Short answer: ML-estimated band gap of Ba2IrWO6 is 2.53 electronvolts.
Short answer: ML-estimated band gap of CsKZrS3 is 2.32 electronvolts.